compound; space group; theory; longitudinal sound speed [km/s]
Ge2HoNi2; I4/mmm; ML-DFT (r2SCAN); 4.75